Estimates, from a fitted model

Columns: ML-estimated energy gap [eV]; ML-estimated average volume per atom [Å³/atom]; ML-estimated static permittivity; ML-estimated bulk modulus [GPa]; ML-estimated thermal conductivity κ [W/(m K)]
Na1.92Ag0.08In2GeS6: 3.10 25.2 8 25.3 1.33
Sr0.99La0.01SnO3: 4.34 13.13 17 165 4.14
Na2CdSn0.05Hf0.95S4: 2.75 21.2 17 49.3 1.36
PrNbO4 [C2/c]: 4.53 13.50 19 136 2.79
cubic Cd7Cu2As4Br6 [Pa-3]: 1.72 26.5 12 35.6 0.88
La0.92Al0.08N: 1.71 17.91 59 115 2.34
Sb0.0815As0.0025Ge0.891Sn0.025: 0.55 23.1 22 65 3.47
monoclinic Ce3Mg2As6 [C2/m]: 0.46 23.5 22 71 1.68
BaTlPS4: 3.04 26.9 14 24.6 0.75
CaFeP2O7: 3.61 11.74 9 72 2.66
InP0.75Sb0.25: 0.89 27.3 14 62 9.2
W0.9Si0.1Se2: 1.52 20.7 13 51 12.0
Ca2Mg(BO3)2: 7.41 10.55 9 109 4.27
Al0.92Hg0.08Sb0.9Te0.1: 1.37 29.0 14 55 4.40
trigonal Nd6Al2SiS14 [P3]: 2.72 22.2 16 67 1.12
La2Cu2SiO7: 2.18 12.53 16 123 2.72
Na2Nb4Mo4O19: 1.55 11.73 27 144 2.98
Te0.7Ni0.015Cu0.15Au0.135: 0.25 26.7 28 43.4 0.92
Rb2GeCl6: 3.97 27.2 6.2 13.2 0.91
PrSbN2O: 2.18 15.31 22 106 3.52
phosphorus dioxide fluoride: 8.15 14.11 4.0 15.2 3.27
Y4Ti9Si4S21O9: 1.66 19.12 17 58 1.52
V2SiNiO8: 2.27 11.66 9 99 2.98
Na0.2K0.8SbSe2: 1.56 30.2 21 18.9 0.71